Estimates for ideal, clean interfaces

Pnnm CuSe2(010) on Pna21 BeSiN2(010) by ML-predicted r2SCAN+rVV10 (remark: this method failed a lab check: work of separation) -> work of separation W_sep 0.83 J/m^2
cubic CaTe(100)/rhombohedral GeTe(11-20) stack by ML-predicted r2SCAN+rVV10 -> work of separation W_sep 0.47 J/m^2